Estimates, from a fitted model

Inset: the gadolinium chromium zinc oxide GdCrZn2O5; ML-estimated electron effective mass = 0.85 free electron masses.

The tabulated ML-estimated enthalpy of formation of ZnTeI6 is -0.33 eV per atom.

Under ambient conditions, K2Si2Pt has an ML-estimated lowest direct gap of 0.76 electron volts.

> what's the room-temperature ML-estimated band gap of Sr3Fe2I2O5?
1.95 electronvolts

For the model, LaMg2Zn7As7 gets an ML-estimated shear modulus of 36.7 GPa.

Figure 3. Structure of the manganese gadolinium cobalt oxide Mn5Gd8Co4O21 (#87), whose ML-estimated lattice constant c is 11.1 Å.

Recall: the ML-estimated elastic constant C33 of In2SiMo5 is 328 gigapascals.

The material of interest, Li3H, has an ML-estimated rigidity modulus of 8.0 GPa.